Estimates for ideal, clean interfaces

Compound, Functional, Remark, Work of separation [J/m²]
Cmcm HfSi2(010) on Pnma LaAsTe(001), estimated r2SCAN+rVV10, this method failed a lab check: work of separation, 1.57
WC (10-11) (P-6m2)/YSi (001) (Cmcm), estimated r2SCAN+rVV10, -, 2.89
Zr3GeO8 (101) (I-42m)/CaSO4 (001) (Cmcm), estimated r2SCAN+rVV10, -, 1.19
VN (100) (Fm-3m)/YSi2 (10-11) (P6/mmm), estimated r2SCAN+rVV10, -, 1.2
PtAl (100) (P2_13)/SiO2 (001) (I-42d), estimated r2SCAN+rVV10, this method failed a lab check: work of separation, 2.4
Ta2O5 (100) (C2/c)/Sr3V2O8 (0001) (R-3m), estimated r2SCAN+rVV10, -, 0.92
Fm-3m Ca(100) on Im-3m Li(110), estimated r2SCAN+rVV10, -, 0.91
BaSb2O6 (10-12) (P-31m)/BiO2 (100) (C2/c), estimated r2SCAN+rVV10, -, 1.15